CuZn(110) on NbN(110) by ML-r2SCAN+rVV10 (remark: this method failed a lab check) => interface separation energy 2.73 J/m²